Output of a DFT surrogate for materials that may not exist:

Calculations on the Os(0001)–ZnF2(100) interface with ML-r2SCAN+rVV10 with HSE06 band edges yield an electron Schottky barrier of 2.23 eV.

With ML-r2SCAN+rVV10 with HSE06 band edges, we obtain for the Ni(001)–KBr(001) interface an electron Schottky barrier of 1.86 eV.